Machine-learning estimates, not calculations

{"formula": "polar orthorhombic HfO2", "case": "nearest-neighbour pair of an extra Cu atom between lattice sites and one Ta atom in place of a host Hf atom", "xc": "surrogate HSE06", "remark": "shallow levels aren't counted", "distance of the +2/+1 level below the conduction band [eV]": 1.71}
{"formula": "bulk hexagonal BN", "case": "hafnium in place of one boron atom paired with a potassium interstitial", "xc": "surrogate HSE06", "remark": "shallow levels aren't counted", "+2/+1 level below the conduction band minimum [eV]": 2.76}
{"formula": "bixbyite Sc2O3", "case": "substitutional Be on the Sc site immediately neighbouring the Hf_Sc substitutional defect", "xc": "surrogate HSE06", "remark": "shallow levels aren't counted", "transition level below conduction band (+2/+1) [eV]": 5.11}
{"formula": "wurtzite ZnO", "case": "Sb on Zn's site next to interstitial Na", "xc": "ML-HSE06", "remark": "shallow levels aren't counted", "energy of the +3/+2 transition below the conduction band bottom [eV]": 1.38}
{"formula": "α-Al2O3", "case": "Fe_Al-Zr_Al complex", "xc": "ML-predicted HSE06", "remark": "shallow levels aren't counted", "transition level below conduction band (+1/0) [eV]": 4.68}
{"formula": "baddeleyite (ZrO2)", "case": "C_Zr-C_Zr pair", "xc": "ML-HSE06", "remark": "shallow levels aren't counted", "+1/0 transition level relative to the CBM (downward) [eV]": 4.12}
{"formula": "C", "sg": "Fd-3m", "case": "Ge_C-Pd_C pair", "xc": "ML-predicted HSE06", "remark": "shallow levels aren't counted", "-1/-2 transition level relative to the CBM (downward) [eV]": 0.94}
{"formula": "β-Ga2O3", "case": "one Mo atom in place of a host Ga atom adjacent to Mo substituting for Ga", "xc": "estimated HSE06", "remark": "shallow levels aren't counted", "ε(+2/+1) measured down from the conduction band edge [eV]": 1.46}
{"formula": "wurtzite GaN", "case": "F_N-K_Ga complex", "xc": "ML-estimated HSE06", "remark": "shallow levels aren't counted", "energy of the +2/+1 transition below the conduction band bottom [eV]": 2.97}
{"formula": "zinc-blende InP", "case": "F_i defect and Li substituting for In on neighbouring sites", "xc": "ML-estimated HSE06", "remark": "shallow levels aren't counted", "+1/0 transition level relative to the CBM (downward) [eV]": 1.22}
{"formula": "rutile TiO2", "sg": "P42/mnm", "case": "complex of aluminum at a titanium site and tellurium at an oxygen site", "xc": "ML-estimated HSE06", "remark": "shallow levels aren't counted", "E_C − ε(+6/+5) [eV]": 3.12}
{"formula": "zinc-blende SiGe", "case": "H atom occupying a Si site paired with In on the Si site, an ordered alloy", "xc": "ML-estimated HSE06", "remark": "shallow levels aren't counted", "transition level below conduction band (-1/-2) [eV]": 0.96}
{"formula": "bixbyite In2O3", "case": "V_O-Be_i pair", "xc": "ML-HSE06", "remark": "shallow levels aren't counted", "distance of the +4/+2 level below the conduction band [eV]": 0.72}
{"formula": "Si", "case": "pair made of a vanadium interstitial defect and a vanadium interstitial defect", "xc": "ML-predicted HSE06", "remark": "shallow levels aren't counted", "(0/1+) CTL below the CBM [eV]": 0.41}
{"formula": "beta-Si3N4", "case": "Ge-on-Si substitution directly beside a single Si interstitial", "xc": "surrogate HSE06", "remark": "shallow levels aren't counted", "transition level below conduction band (-1/-2) [eV]": 1.08}
{"formula": "3C-SiC", "case": "1NN complex of B occupying one Si site with Mg on the C sublattice", "xc": "estimated HSE06", "remark": "shallow levels aren't counted", "-1/-2 thermodynamic level below the CBM [eV]": 0.09}